Estimated by a model fitted to DFT

Crystal; Method; Remark; Separation work [J m⁻²]
Pm-3m YbHg(110)/P21/m TaSe3(10-2) interface; ML-predicted r²SCAN+rVV10; -; 1.89
Pnnm NiSb2(010)/Pnma MoO3(100) interface; ML-predicted r²SCAN+rVV10; this method failed a lab check: work of separation; 0.32
Cmcm Pd3Te2(110)/P63/mmc PtSn(10-11) interface; ML-predicted r²SCAN+rVV10; -; 2.11
P63/mcm Zr5Al3C(10-10)/Cmcm Sr3Sn2O7(100) interface; ML-predicted r²SCAN+rVV10; this method failed a lab check: work of separation; 1.35
Pnnm PtGe2(110)/Pm-3m Ti3AlC(100) interface; ML-predicted r²SCAN+rVV10; -; 2.58
Pm-3m Ti3AlC(100)/I4/mmm Pt2Si(112) interface; ML-predicted r²SCAN+rVV10; -; 3.55
Pm-3m FeCo(110) on P-3m1 TiS2(0001); ML-predicted r²SCAN+rVV10; this method failed a lab check: work of separation; 1.99
P6322 Ni3N(0001)/Pm-3m TbHg(111) interface; ML-predicted r²SCAN+rVV10; -; 3.59
Im-3m W(110) on P4/mmm BaNb4O6(100); ML-predicted r²SCAN+rVV10; -; 3.64
Fm-3m ThN(111)/Cmcm TiSi2(010) interface; ML-predicted r²SCAN+rVV10; -; 3.35
P4/mbm V3B2(110)/Fm-3m NbN(100) interface; ML-predicted r²SCAN+rVV10; -; 3.94
Pm-3m Ba3SnO(110)/Ia-3 Ho2O3(110) interface; ML-predicted r²SCAN+rVV10; this method failed a lab check: work of separation; 1.18
P4/mmm K2PtCl4(111)/P42/mnm SnO2(100) interface; ML-predicted r²SCAN+rVV10; -; 0.52
Pm-3m FeNi3(100) on P63/mmc PdTe(10-10); ML-predicted r²SCAN+rVV10; -; 2.33
Pmmn RuB2(001)/R-3m LiCoO2(10-14) interface; ML-predicted r²SCAN+rVV10; this method failed a lab check: work of separation; 2.44
P-3m1 PtTe2(0001)/F-43m GaN(110) interface; ML-predicted r²SCAN+rVV10; this method failed a lab check: work of separation; 0.48
I41/amd ScVO4(101)/Cmcm TlI(111) interface; ML-predicted r²SCAN+rVV10; -; 0.58
P63/mmc Cr2AlC(0001)/P63/mmc Pt2Si3(0001) interface; ML-predicted r²SCAN+rVV10; -; 4.29
Im-3m Fe(110) on Pm-3m LuMg(111); ML-predicted r²SCAN+rVV10; -; 3.06
P63/mmc Os(0001)/R-3 ZnSnF6(01-12) interface; ML-predicted r²SCAN+rVV10; this method failed a lab check: work of separation; 0.71
I4/mcm CoSn2(101)/I4/mmm TiGa3(101) interface; ML-predicted r²SCAN+rVV10; -; 2.04
P-3m1 Ta2C(01-11)/F-43m AlP(110) interface; ML-predicted r²SCAN+rVV10; this method failed a lab check: work of separation; 2.25
Fm-3m YSe(100)/F-43m ZnSe(100) interface; ML-predicted r²SCAN+rVV10; this method failed a lab check: work of separation; 1.01
R-3m RbLaSe2(0001) on Pmn21 Cu2HgSiSe4(010); ML-predicted r²SCAN+rVV10; -; 0.24